Estimated by a model fitted to DFT

- Pt$_{3}$Sn(111) deposited on N-terminated Ta$_{2}$N(11−21): estimated r²SCAN+rVV10 (remark: this method has passed no lab check, and failed one on pairs that react) interfacial cleavage energy 2.26 J/m^2
- ZrAl$_{3}$(001) on an AgGaS$_{2}$(101) substrate: estimated r²SCAN+rVV10 (remark: this method failed a lab check: work of separation) work of separation (WoS) 1.74 J/m^2
- MgAs$_{4}$(101) on a CaTiO$_{3}$(010) substrate: estimated r²SCAN+rVV10 work of separation (WoS) 0.76 J/m^2
- Al$_{3}$Sc(111) deposited on Ti-terminated Ti$_{2}$GaC(0001): estimated r²SCAN+rVV10 (remark: this method has passed no lab check, and failed one on pairs that react) interfacial cleavage energy 3.68 J/m^2
- MgF$_{2}$(101) on a KLaTe$_{2}$(0001) substrate: estimated r²SCAN+rVV10 work of separation (WoS) 0.21 J/m^2
- NbB$_{2}$(10-11) on a NbIr(100) substrate: estimated r²SCAN+rVV10 work of separation (WoS) 4.1 J/m^2
- Ti$_{2}$O(01-11) on a LiAlGe(110) substrate: estimated r²SCAN+rVV10 (remark: this method failed a lab check: work of separation) work of separation (WoS) 1.84 J/m^2
- TiH$_{2}$(101) on a Nb$_{3}$Au(110) substrate: estimated r²SCAN+rVV10 work of separation (WoS) 3.33 J/m^2
- Ti$_{3}$SiC$_{2}$(0001) on a Dy(10-11) substrate: estimated r²SCAN+rVV10 work of separation (WoS) 3.52 J/m^2
- ZrRh$_{3}$(100) on a cubic TaN(100) substrate: estimated r²SCAN+rVV10 work of separation (WoS) 3.95 J/m^2
- Cmcm LaRh(010) on Pnnm NiSb2(110): estimated r²SCAN+rVV10 work of separation (WoS) 2.51 J/m^2
- Hf$_{5}$Si$_{3}$(10-11) on a Bi$_{2}$O$_{2}$Se(103) substrate: estimated r²SCAN+rVV10 (remark: this method failed a lab check: work of separation) work of separation (WoS) 2.45 J/m^2
- Cu$_{2}$SnTe$_{3}$(010) on an Au(110) substrate: estimated r²SCAN+rVV10 work of separation (WoS) 1.08 J/m^2
- MgTiO$_{3}$(01-12) on a HfS$_{3}$(001) substrate: estimated r²SCAN+rVV10 work of separation (WoS) 0.4 J/m^2
- Cu$_{2}$ZnSiTe$_{4}$(001) on a K$_{2}$HgO$_{2}$(001) substrate: estimated r²SCAN+rVV10 work of separation (WoS) 0.25 J/m^2
- I4/mcm Mo2B(211) on I4/mmm Pa(110): estimated r²SCAN+rVV10 work of separation (WoS) 4.55 J/m^2